Crystal	Symmetry	Theory	Result
tetragonal La3Sr2N3H4	I4/mmm	ML-r2SCAN, averaged at 300 K, over all directions	average hole effective mass 0.71 mₑ
orthorhombic Ba4SnS5 (barium tin sulfide)	Amm2	ML-r2SCAN+rVV10	effective mass of a hole (m*_h) 0.84 mₑ